{"formula": "Fm-3m Rb2Se(110) on Fm-3m LaP(100)", "xc": "ML-r2SCAN+rVV10", "remark": "this method failed a lab check", "work of separation per unit area [J/m2]": 0.47}
{"formula": "orthorhombic Pb3 Tl1 Y2", "sg": "Cmmm", "xc": "ML-r2SCAN meta-GGA", "predicted band gap [eV]": 0.00}
{"formula": "Zn₀.₄₄Si₀.₂₂Al₀.₂₂Ge₀.₁₂O₁.₄₅ glass", "xc": "ML-r2SCAN meta-GGA", "remark": "a learned potential made the glass", "static dielectric constant": 8.8}
{"formula": "rhombohedral ordered Mg₁.₅Zn₃.₅AlAu₇", "sg": "R3", "xc": "ML-r2SCAN meta-GGA", "predicted band gap [eV]": 0.00}
{"formula": "Ni7Sc2O10", "sg": "P-1", "case": "Ni migration by the vacancy mechanism, charge: 2, path: the easiest", "xc": "ML-r2SCAN+U on a learned potential's paths", "E_m [eV]": 1.64}
{"formula": "ZnMgTe2", "sg": "Pmc21", "case": "at 300 K", "xc": "ML-r2SCAN+rVV10", "κ_lat without phonon-isotope scattering [W/mK]": 9.7}
{"formula": "2L-AuMnTe₃", "xc": "ML-r2SCAN+rVV10", "remark": "this method failed a lab check", "separation energy per unit area [J/m2]": 0.457}
{"formula": "monoclinic Br1 Cl1 H1 Na1", "sg": "Cm", "case": "(021) facet", "xc": "ML-r2SCAN+rVV10", "ionization potential (IP) [eV]": 7.16}
{"formula": "PbS2", "sg": "Imm2", "xc": "ML-HSE06 hybrid DFT", "predicted band gap [eV]": 0.99}
{"formula": "amorphous Si45Mg38Ti17 oxynitride with 14% N", "xc": "an ML model of a learned potential", "density (d) [g/cc]": 2.88}
{"formula": "Cd(101̄0) contact to monolayer HfS₂", "xc": "ML-r2SCAN+rVV10 with HSE06 band edges", "remark": "this method failed a lab check", "n-SBH [eV]": 0.25}
{"formula": "K2Zr(ClO3)6", "sg": "R-3", "xc": "ML-r2SCAN meta-GGA", "remark": "without LO-TO splitting", "ω_max(Γ) [cm⁻¹]": 1102}
{"formula": "monoclinic N1 Pb1 Sc4", "sg": "P2/m", "case": "(001) facet", "xc": "ML-BEEF-vdW, on RPBE's structures", "ΔE_OH* (BEEF-vdW) [eV]": -2.65}
{"formula": "MgSe–InₓAl₁₋ₓAs (x = 0.5625) heterointerface, coherently strained to (001)-oriented GaSb", "xc": "ML-HSE06 + SOC", "remark": "this method failed a lab check", "valence band offset E_v(MgSe) − E_v(In₀.₅₆₂₅Al₀.₄₃₇₅As) [eV]": -1.62}
{"formula": "Zr₀.₄₈Ti₀.₃₄Si₀.₁Hf₀.₀₈O₂ glass", "xc": "ML-r2SCAN with HSE06's shift", "remark": "a learned potential made the glass; this method failed a lab check", "predicted Tauc gap [eV]": 4.36}
{"formula": "TiC(100) contact to monolayer Bi₂Se₃", "xc": "ML-r2SCAN+rVV10", "unrelaxed work of separation W_sep [J/m2]": 0.43}
{"formula": "tetragonal Cu1 Zn1", "sg": "P4/mmm", "xc": "ML-r2SCAN meta-GGA", "average linear thermal expansion coefficient at room temperature [ppm/K]": 18.5}
{"formula": "trigonal B1 Co3 Ge2 Pt14", "sg": "P3̄m1", "xc": "ML-r2SCAN meta-GGA", "predicted band gap [eV]": 0.00}
{"formula": "cubic InAs (indium arsenide)", "sg": "F4̄3m", "case": "Mn at the In position (Mn_In)", "xc": "ML-DD-RSH-CAM", "remark": "further charges may be stable", "trap level E_t − E_v (0/1−) [eV]": 0.12}
{"formula": "monoclinic ordered Zr₀.₅Ti₀.₅AuGe₂", "sg": "P2₁", "xc": "ML-r2SCAN meta-GGA", "ΔH_f [eV atom⁻¹]": -0.34}
{"formula": "rhombohedral Bi (bismuth)", "sg": "R3̄m", "case": "dilute solid solution of cobalt", "xc": "ML-r2SCAN+rVV10", "solution enthalpy referenced to the pure solute element [eV]": 2.28}
{"formula": "Li3SbO4", "sg": "P2/c", "case": "(10-1) surface", "xc": "ML-r2SCAN meta-GGA", "surface energy σ [J/m2]": 0.93}
{"formula": "cubic Ge (germanium)", "sg": "Fm3̄m", "case": "dilute solid solution of manganese", "xc": "ML-r2SCAN meta-GGA", "solution enthalpy referenced to the pure solute element [eV]": 0.62}
{"formula": "Pb7Sr8Mn9", "sg": "P-1", "xc": "ML-r2SCAN, quasi-harmonic to first order", "direction-averaged linear expansion coefficient α_L(300 K) computed with the r2SCAN functional [ppm/K]": 17.2}